formula & symmetry & method & single-crystal elastic constant C44 [GPa] \\
\hline
ordered Te2.625S0.375Pt & C2/m & ML-r2SCAN+rVV10 & 25 \\